Task: estimate the ML-r²SCAN result for HfWTc2N6 (C2221).
Answer: r2SCAN-BTE orientationally averaged lattice thermal conductivity at 300 K in the isotopically pure limit 25.3 W/m·K

Q: What does ML-r²SCAN give for LaBiCaO6 (P-31c) (at 300 K)?
A: The κ$_{lat}$ without phonon-isotope scattering is 3.8 W/m·K.